Machine-learning estimates, not calculations

surrogate r²SCAN+rVV10 gives PdCoO2 (0001) [R-3m] on top of TbZn (111) [Pm-3m] an ideal work of separation of 5.14 J/m^2.
surrogate r²SCAN+rVV10 predicts that LaPd3 (111) [Pm-3m] on top of Zr3O (0001) [R-3c] has an ideal work of separation of 3.3 J/m^2.
surrogate r²SCAN+rVV10 predicts that Ta2GaC (0001) [P6_3/mmc] on top of ZrNi3 (0001) [P6_3/mmc] has an ideal work of separation of 4.92 J/m^2.
surrogate r²SCAN+rVV10 predicts that Hf3Si2 (110) [P4/mbm] on top of BaI2 (101) [Pnma] (remark: this method failed a lab check: work of separation) has an ideal work of separation of 0.96 J/m^2.
surrogate r²SCAN+rVV10 gives TiSb2 (101) [I4/mcm] on top of AgAuF4 (100) [I4/mcm] (remark: this method failed a lab check: work of separation) an ideal work of separation of 2.7 J/m^2.
surrogate r²SCAN+rVV10 gives Ca4Sb2O (001) [I4/mmm] on top of Ag2GeO3 (001) [P2_12_12_1] an ideal work of separation of 1.51 J/m^2.
surrogate r²SCAN+rVV10 predicts that P4/mmm MnPt(110) on I222 Ag2BaSnSe4(010) (remark: this method failed a lab check: work of separation) has an ideal work of separation of 1.6 J/m^2.
surrogate r²SCAN+rVV10 gives P63/mmc Be(0001) on Fdd2 Ba3P4(010) (remark: this method failed a lab check: work of separation) an ideal work of separation of 1.16 J/m^2.
surrogate r²SCAN+rVV10 gives P4/mbm Nb3B2(100) on P63/mmc Co(10-10) an ideal work of separation of 4.46 J/m^2.
surrogate r²SCAN+rVV10 predicts that Mg3NF3 (100) [Pm-3m] on top of BaH2 (001) [Pnma] has an ideal work of separation of 0.79 J/m^2.
surrogate r²SCAN+rVV10 predicts that Li (110) [Im-3m] on top of MnIr (112) [P4/mmm] has an ideal work of separation of 2.71 J/m^2.
surrogate r²SCAN+rVV10 gives Pm-3m TiTc(110) on P42/mnm MgF2(110) (remark: this method failed a lab check: work of separation) an ideal work of separation of 0.76 J/m^2.